Approximate values from a learned model.

Compound & Space group & Case & Method & Result \\
\hline
Ga$_{3}$Se$_{4}$ & Amm2, orthorhombic & - & ML-DFT-HSE06 & estimated band gap 1.99 eV \\
bcc Cr & - & Hf at infinite dilution & ML-DFT-r2SCAN & heat of solution from its element 1.44 eV \\